Estimates, from a fitted model

# ML-estimated elastic constant C12 [GPa]; ML-estimated modulus of compression [GPa]; ML-estimated characteristic Debye temperature [kelvin]; ML-estimated shear modulus [GPa]; ML-estimated Young's modulus [GPa]
EuO5Ti3 is 110 179 540 90 222
Mn2.43Fe0.47Ca0.12Al1.98Si0.6Ge2.4O12 is 110 169 620 80 203
Hf2O12SiW2 is 90 118 370 47 128
NbC0.188N0.752 is 150 306 480 170 427
PbMg0.24Nb0.76O3 is 73 98 330 50 126
Br4Cu [Pa-3] is 12 12.4 130 6.4 17.0
MgNi is 70 86 400 40 102
Mg0.8Gd0.2Ag is 51 65 230 27 70
Ru0.05W0.95 is 220 321 380 150 385
La10CoSn6 is 35 52 200 26 67
AlAs0.58P0.42 is 55 81 430 46 114
YNi2SnSe2 is 57 87 280 41 109
Ag3Cl6Er is 26 27.2 140 7.3 19.4
Tb0.92Tm0.08B4 is 71 181 740 140 324
Au5Si3 is 110 131 200 33 95
Co0.74Cu0.26 is 150 168 420 69 186
H2Ni is 100 144 590 60 158
In2O7Ti2 is 140 207 530 90 232
In7O3 is 37 49.5 210 22 57
Rb2BaF4 is 19 33.5 230 14 37.6
Ba3Co2O6 is 66 104 300 41 108
Co3Ga7 is 65 128 400 67 175
Zn0.74Ni0.18Co0.064Mo0.016Al2O4 is 170 214 740 100 273
Ni0.4Pd0.6 is 140 184 330 61 170